ML estimates for materials that may not exist (not first-principles results)

According to ML-r2SCAN+rVV10, the bcc Cr(110)/tetragonal BaCu2O2(112) interface, lattice match 2 (remark: this method failed a lab check) has a work of separation per unit area of 2.47 J/m^2. According to ML-r2SCAN, an isolated Mg impurity in Be (space group Fm-3m) has a solution energy relative to the elemental solute of 1.70 eV. At the ML-r2SCAN+rVV10 level, a-La17Al15.1Hf6.6O61.3 (remark: a learned potential made the glass) shows a Young's modulus of elasticity of 101 GPa. At the ML-r2SCAN+rVV10 with HSE06 band edges level, W(110)/molybdite-structured MoO3(100) shows a barrier height Φ_Bn of 0.35 eV.